Machine-learning estimates, not calculations

surrogate HSE06 hybrid DFT predicts that a complex of antimony at the aluminum position and yttrium at the aluminum position in θ-aluminium oxide has a binding energy E$_b$ ((Sb$_\text{Al}$–Y$_\text{Al}$)$^{0}$ formed from Sb$_\text{Al}^{0}$ + Y$_\text{Al}^{0}$, energy released on pairing) of 0.19 eV.
ML-predicted HSE06 hybrid DFT gives a complex of silicon at the indium position and strontium at the indium position in bixbyite indium sesquioxide (Ia$\bar{3}$) a binding energy E$_b$ ((Si$_\text{In}$–Sr$_\text{In}$)$^{+1}$ formed from Si$_\text{In}^{+1}$ + Sr$_\text{In}^{0}$, energy released on pairing) of 0.87 eV.
surrogate HSE06 hybrid DFT gives interstitial argon diffusion in β-gallia (+2 charge state) a migration barrier of 0.99 eV.
ML-HSE06 hybrid DFT gives a complex of oxygen at the silicon position and the cobalt interstitial in zinc-blende SiGe (an ordered alloy) (remark: shallow levels aren't counted) an acceptor ionization energy (-1/0) of 0.6 eV.
estimated HSE06 hybrid DFT predicts that As on S's site next to Sn on Mo's site in 2H-MoS2 (P63/mmc) has a binding energy E$_b$ (Fermi energy at the valence band edge, energy released on pairing) of 0.39 eV.
ML-predicted HSE06 hybrid DFT predicts that a complex of sulfur at the arsenic position and the manganese interstitial in gallium(III) arsenide (GaAs) has a binding energy E$_b$ (Fermi energy at mid-gap, energy released on pairing) of -0.04 eV.
surrogate HSE06 hybrid DFT predicts that P on Si's site next to Sn on Si's site in ZrSiO4 (I41/amd) (remark: shallow levels aren't counted) has a (-1/+1) CTL above the VBM of 5.36 eV.
ML-predicted HSE06 hybrid DFT predicts that O on Hf's site next to Si on O's site in monoclinic HfO2 (P21/c) (remark: shallow levels aren't counted) has a (-6/-4) CTL above the VBM of 5.01 eV.